Estimated by a model fitted to DFT

{"formula": "hexagonal Tc(10-10)/orthorhombic CaAg(010) junction", "xc": "estimated r2SCAN+rVV10", "work of separation [J/m²]": 2.32}
{"formula": "trigonal CaMg2N2(0001)/hexagonal MoS2(0001) junction", "xc": "estimated r2SCAN+rVV10", "work of separation [J/m²]": 0.5}
{"formula": "cubic RbF(100)/matlockite-type BaHCl(001) junction", "xc": "estimated r2SCAN+rVV10", "work of separation [J/m²]": 0.22}
{"formula": "tetragonal TiAl(101)/rhombohedral BaSnF6(01-12) junction", "xc": "estimated r2SCAN+rVV10", "remark": "this method failed a lab check: work of separation", "work of separation [J/m²]": 1.73}
{"formula": "tetragonal YSi2(001)/orthorhombic BaZnOS(010) junction", "xc": "estimated r2SCAN+rVV10", "remark": "this method failed a lab check: work of separation", "work of separation [J/m²]": 0.64}
{"formula": "P4/mmm NbIr(110) on Fmmm Rb2P3(111)", "xc": "estimated r2SCAN+rVV10", "remark": "this method failed a lab check: work of separation", "work of separation [J/m²]": 1.94}
{"formula": "orthorhombic Ba5Sb4(100)/tetragonal InGaSb2(001) [zincblende (100)] junction", "xc": "estimated r2SCAN+rVV10", "work of separation [J/m²]": 1.04}
{"formula": "α-Co2Si(100)/rhombohedral GeTe(11-20) junction", "xc": "estimated r2SCAN+rVV10", "remark": "this method failed a lab check: work of separation", "work of separation [J/m²]": 2.87}
{"formula": "cubic TmAu(110)/cubic PbF2(111) junction", "xc": "estimated r2SCAN+rVV10", "remark": "this method failed a lab check: work of separation", "work of separation [J/m²]": 1.61}
{"formula": "cubic Fe4N(110)/C49 ZrSi2(001) junction", "xc": "estimated r2SCAN+rVV10", "work of separation [J/m²]": 3.28}
{"formula": "P4/mmm TiAl(101) on Fd-3m SrPd2(110)", "xc": "estimated r2SCAN+rVV10", "work of separation [J/m²]": 2.85}
{"formula": "Pm-3m NdHg(110) on P-3m1 Er2O2Se(0001)", "xc": "estimated r2SCAN+rVV10", "remark": "this method failed a lab check: work of separation", "work of separation [J/m²]": 1.6}
{"formula": "Fm-3m Cu(111) on P4/mmm TiAl(101)", "xc": "estimated r2SCAN+rVV10", "work of separation [J/m²]": 3.53}
{"formula": "cubic ZrRh3(111)/hexagonal WC(11-20) junction", "xc": "estimated r2SCAN+rVV10", "work of separation [J/m²]": 5.47}
{"formula": "MAX-phase Ti2GaN(0001)/hexagonal Ti(10-10) junction", "xc": "estimated r2SCAN+rVV10", "work of separation [J/m²]": 4.46}
{"formula": "Pb(111) bonded to TiN(110) (rock salt structure)", "xc": "estimated r2SCAN+rVV10", "remark": "this method has passed no lab check, and failed one on pairs that react", "work of separation [J/m²]": 1.58}
{"formula": "hexagonal YCu5(11-21)/B2 SmRh(111) junction", "xc": "estimated r2SCAN+rVV10", "work of separation [J/m²]": 3.19}
{"formula": "orthorhombic Zr3AlN(021)/tetragonal TaRu(110) junction", "xc": "estimated r2SCAN+rVV10", "work of separation [J/m²]": 4.43}
{"formula": "rock-salt NbN(100)/tetragonal Ni2B(211) junction", "xc": "estimated r2SCAN+rVV10", "work of separation [J/m²]": 2.96}
{"formula": "trigonal BaMg2P2(0001)/trigonal SrMg2Bi2(0001) junction", "xc": "estimated r2SCAN+rVV10", "work of separation [J/m²]": 0.86}
{"formula": "full-Heusler Co2FeSi(111)/cubic ZrC(100) junction", "xc": "estimated r2SCAN+rVV10", "work of separation [J/m²]": 3.74}
{"formula": "Fm-3m TbTe(100) on P-3m1 Zr5Te6(10-11)", "xc": "estimated r2SCAN+rVV10", "work of separation [J/m²]": 0.56}
{"formula": "hexagonal MoS2(0001)/rhombohedral La4Ti3O12(01-12) junction", "xc": "estimated r2SCAN+rVV10", "work of separation [J/m²]": 0.46}
{"formula": "Pb(001) on HfO2(001) (tetragonal zirconia structure)", "xc": "estimated r2SCAN+rVV10", "remark": "this method failed a lab check: a work of adhesion's change between two substrates", "work of separation [J/m²]": 0.46}
{"formula": "cubic La(100)/tetragonal TiAlN2(001) [rock salt (100)] junction", "xc": "estimated r2SCAN+rVV10", "work of separation [J/m²]": 1.82}
{"formula": "monoclinic TaON(100)/tetragonal Ba4As2O(001) junction", "xc": "estimated r2SCAN+rVV10", "work of separation [J/m²]": 1.01}
{"formula": "trigonal SrMg2Bi2(10-11)/trigonal SrMg2Sb2(10-11) junction", "xc": "estimated r2SCAN+rVV10", "work of separation [J/m²]": 1.05}
{"formula": "Fe(110) on Al2O3(0001) (corundum structure)", "xc": "estimated r2SCAN+rVV10", "remark": "this method failed a lab check: a work of adhesion's change between two substrates", "work of separation [J/m²]": 1.65}
{"formula": "orthorhombic Ru5Si3(110)/cubic NaCl(110) junction", "xc": "estimated r2SCAN+rVV10", "remark": "this method failed a lab check: work of separation", "work of separation [J/m²]": 1}
{"formula": "monoclinic Pb2O3(10-1)/tetragonal KInTe2(110) junction", "xc": "estimated r2SCAN+rVV10", "work of separation [J/m²]": 0.93}
{"formula": "Fm-3m YP(100) on P4/nmm SrTiN2(001)", "xc": "estimated r2SCAN+rVV10", "remark": "this method failed a lab check: work of separation", "work of separation [J/m²]": 1.43}
{"formula": "cubic SrN2O6(100)/tetragonal ThOS(001) junction", "xc": "estimated r2SCAN+rVV10", "work of separation [J/m²]": 0.53}